{"compound": "tetragonal WSi₂(101) deposited on t-ZrO₂(001)", "method": "ML-r2SCAN+rVV10 with HSE06 band edges", "remark": "this method failed a lab check", "Schottky barrier to the conduction band [eV]": 1.05}
{"compound": "cubic YSb(100) deposited on cubic KZnF₃(110), fit 2", "method": "ML-r2SCAN+rVV10 with HSE06 band edges", "remark": "this method failed a lab check", "Schottky barrier to the conduction band [eV]": 1.16}
{"compound": "cubic LaPd₃(100) deposited on orthorhombic LaYO₃(100)", "method": "ML-r2SCAN+rVV10 with HSE06 band edges", "remark": "this method failed a lab check", "Schottky barrier to the conduction band [eV]": 2.95}
{"compound": "Cu3Au-type NbIr₃(110) deposited on rhombohedral Ga₂O₃(101̄1), fit 3", "method": "ML-r2SCAN+rVV10 with HSE06 band edges", "remark": "this method failed a lab check", "Schottky barrier to the conduction band [eV]": 0.98}
{"compound": "tetragonal ZrSiSe(001) deposited on orthorhombic NaAlF₄(010)", "method": "ML-r2SCAN+rVV10 with HSE06 band edges", "remark": "this method failed a lab check", "Schottky barrier to the conduction band [eV]": 4.31}
{"compound": "trigonal NiTe₂(0001) deposited on Zn₂Sn(111) [Fm3̄m]", "method": "ML-r2SCAN+rVV10 with HSE06 band edges", "remark": "this method failed a lab check", "Schottky barrier to the conduction band [eV]": 0.51}
{"compound": "face-centered cubic Pt(100) deposited on tetragonal LaCuOSe(101), fit 3", "method": "ML-r2SCAN+rVV10 with HSE06 band edges", "remark": "this method failed a lab check", "Schottky barrier to the conduction band [eV]": 1.98}
{"compound": "Fe2P-type Pd₂Si(112̄1) deposited on monoclinic ZrSe₃(001)", "method": "ML-r2SCAN+rVV10 with HSE06 band edges", "remark": "this method failed a lab check", "Schottky barrier to the conduction band [eV]": 0.21}